Machine-learning estimates, not calculations

We ran estimated r2SCAN+rVV10 on Rb2Se(111) grown on LaGaO3(110) and found that its ideal work of separation is 0.78 J m⁻².

When Gd2BiO2(103) grown on Mn3Ga(001) is calculated with estimated r2SCAN+rVV10, the ideal work of separation is 2.08 J m⁻².

We ran estimated r2SCAN+rVV10 on Ti6O(0001) grown on InAs(110) (remark: this method failed a lab check: work of separation) and found that its ideal work of separation is 2.49 J m⁻².

When YCo5(11-21) grown on MgI2(0001) is calculated with estimated r2SCAN+rVV10 (remark: this method failed a lab check: work of separation), the ideal work of separation is 0.49 J m⁻².

When NiMnSb(110) grown on Sb2Se3(100) is calculated with estimated r2SCAN+rVV10 (remark: this method failed a lab check: work of separation), the ideal work of separation is 1.3 J m⁻².

We ran estimated r2SCAN+rVV10 on P6/mmm NdGa2(0001) on R-3m Ba3As2O8(0001) (remark: this method failed a lab check: work of separation) and found that its ideal work of separation is 0.84 J m⁻².

We ran estimated r2SCAN+rVV10 on NiSb(10-11) grown on CsICl2(01-12) (remark: this method failed a lab check: work of separation) and found that its ideal work of separation is 1.11 J m⁻².

When RuSb2(010) grown on BiCuS2(001) is calculated with estimated r2SCAN+rVV10, the ideal work of separation is 0.44 J m⁻².